Machine-learning estimates, not calculations

{"compound": "SrCN2(01-12) grown on La2O2Se(0001)", "method": "ML-predicted r2SCAN+rVV10", "work of separation (WoS) [J m-2]": 0.84}
{"compound": "Pnma SrCO3(001) on Pnma LaInO3(110)", "method": "ML-predicted r2SCAN+rVV10", "work of separation (WoS) [J m-2]": 1.15}
{"compound": "Be(0001) deposited on Ga-terminated Ti2GaC(0001) (211 MAX type)", "method": "ML-predicted r2SCAN+rVV10", "remark": "this method has passed no lab check, and failed one on pairs that react", "interfacial cleavage energy [J m-2]": 2.47}
{"compound": "AlN(0001)B grown on CrCl3(0001)", "method": "ML-predicted r2SCAN+rVV10", "work of separation (WoS) [J m-2]": 0.5}
{"compound": "FeNi3(110) grown on Mo(110)", "method": "ML-predicted r2SCAN+rVV10", "work of separation (WoS) [J m-2]": 5.26}
{"compound": "I4/mmm In(101) on Ibam V6Si5(110)", "method": "ML-predicted r2SCAN+rVV10", "work of separation (WoS) [J m-2]": 1.99}
{"compound": "I4/m Nb4N5(001) on Fm-3m Co2MnSn(100)", "method": "ML-predicted r2SCAN+rVV10", "work of separation (WoS) [J m-2]": 3.59}
{"compound": "WC(11-20) grown on LaSb5O12(10-14)", "method": "ML-predicted r2SCAN+rVV10", "remark": "this method failed a lab check: work of separation", "work of separation (WoS) [J m-2]": 2.35}
{"compound": "TmIn3(111) grown on B13C2(0001)", "method": "ML-predicted r2SCAN+rVV10", "work of separation (WoS) [J m-2]": 2.7}
{"compound": "ZrSi2(010) grown on KI(100)", "method": "ML-predicted r2SCAN+rVV10", "remark": "this method failed a lab check: work of separation", "work of separation (WoS) [J m-2]": 0.54}
{"compound": "P21/c As2Se3(010) on F-43m LiAlGe(110)", "method": "ML-predicted r2SCAN+rVV10", "work of separation (WoS) [J m-2]": 0.69}
{"compound": "PtAl(110) grown on Hf(0001)", "method": "ML-predicted r2SCAN+rVV10", "work of separation (WoS) [J m-2]": 4.12}